Surrogate-model predictions

{"formula": "AlN", "case": "complex formed by Ge at the Al position and a Li interstitial", "xc": "ML-HSE06 hybrid DFT", "binding energy (positive if they attract) (Ge_Al(-1) + Li_i(+1) → Ge_Al–Li_i(0)) [eV]": 1.19}
{"formula": "4H-SiC", "sg": "P63mc", "case": "Se on C's site next to interstitial Li", "xc": "ML-predicted HSE06 hybrid DFT", "binding energy (positive if they attract) (Se_C(0) + Li_i(+1) → Se_C–Li_i(+1)) [eV]": 0.92}
{"formula": "monoclinic HfO2", "case": "complex formed by Sc at the Hf position and a Co interstitial", "xc": "surrogate HSE06 hybrid DFT", "binding energy (positive if they attract) (Sc_Hf(-1) + Co_i(+1) → Sc_Hf–Co_i(0)) [eV]": 0.48}
{"formula": "2H-WSe2", "sg": "P63/mmc", "case": "Sn on W's site next to interstitial Li", "xc": "ML-estimated HSE06 hybrid DFT", "binding energy (positive if they attract) (Sn_W(-2) + Li_i(+1) → Sn_W–Li_i(-1)) [eV]": 0.87}
{"formula": "sapphire (Al2O3)", "case": "complex formed by an O monovacancy and a Co interstitial", "xc": "surrogate HSE06 hybrid DFT", "binding energy (positive if they attract) (v_O(+1) + Co_i(+1) → v_O–Co_i(+2)) [eV]": 1}
{"formula": "InP", "case": "complex formed by Ga at the P position and Mn at the In position", "xc": "ML-estimated HSE06 hybrid DFT", "binding energy (positive if they attract) (Ga_P(+1) + Mn_In(-1) → Ga_P–Mn_In(0)) [eV]": 1.16}
{"formula": "HfZrO4", "sg": "Pc", "case": "As on Hf's site next to Zn on Hf's site, an ordered alloy", "xc": "ML-HSE06 hybrid DFT", "binding energy (positive if they attract) (As_Hf(-3) + Zn_Hf(-2) → As_Hf–Zn_Hf(-5)) [eV]": -0.35}
{"formula": "monoclinic ZrO2", "sg": "P2_1/c", "case": "complex formed by F at the O position and a Na interstitial", "xc": "estimated HSE06 hybrid DFT", "binding energy (positive if they attract) (Fermi level at mid-gap) [eV]": -0.13}
{"formula": "CaF2", "sg": "Fm-3m", "case": "Sc on Ca's site next to interstitial Be", "xc": "ML-estimated HSE06 hybrid DFT", "binding energy (positive if they attract) (Sc_Ca(+1) + Be_i(+2) → Sc_Ca–Be_i(+3)) [eV]": -0.71}
{"formula": "rutile GeO2", "sg": "P4_2/mnm", "case": "complex formed by Br at the O position and Mn at the Ge position", "xc": "ML-predicted HSE06 hybrid DFT", "binding energy (positive if they attract) (between neutral defects) [eV]": 2.09}
{"formula": "Si", "case": "complex formed by a Si self-interstitial and a Si self-interstitial", "xc": "ML-HSE06 hybrid DFT", "binding energy (positive if they attract) (Si_i(0) + Si_i(0) → Si_i–Si_i(0)) [eV]": 3.64}
{"formula": "Cu2O", "sg": "Pn-3m", "case": "C on O's site next to interstitial Ni", "xc": "surrogate HSE06 hybrid DFT", "binding energy (positive if they attract) (C_O(0) + Ni_i(+2) → C_O–Ni_i(+2)) [eV]": 1.13}
{"formula": "InGaZnO4", "sg": "P2/m", "case": "Ca on Zn's site next to K on Ga's site, an ordered alloy", "xc": "surrogate HSE06 hybrid DFT", "binding energy (positive if they attract) (between neutral defects) [eV]": 0.29}
{"formula": "Ge", "case": "complex formed by N at a substitutional site and Zn at a substitutional site", "xc": "ML-predicted HSE06 hybrid DFT", "binding energy (positive if they attract) (N_Ge(+1) + Zn_Ge(-2) → N_Ge–Zn_Ge(-1)) [eV]": 1.41}
{"formula": "GaAs", "case": "complex formed by S at the As position and a Fe interstitial", "xc": "ML-predicted HSE06 hybrid DFT", "binding energy (positive if they attract) (S_As(+1) + Fe_i(0) → S_As–Fe_i(+1)) [eV]": 0.07}
{"formula": "zinc-blende BAs", "case": "complex formed by Sc at the B position and a Mn interstitial", "xc": "estimated HSE06 hybrid DFT", "binding energy (positive if they attract) (Fermi level at the conduction band's bottom) [eV]": 0.3}